Within ML-r2SCAN, the (20-1) surface of Ag2InO2(PO4) in C2/m (from the bulk band edges) is found to have an electron affinity of 6.27 eV.